Na2W2O7(100) slab [Fmm2], from the bulk band edges | ML-HSE06 | ionization potential 7.27 eV
Ag6GaSn [P4/mmm] | ML-r²SCAN | B0 94 GPa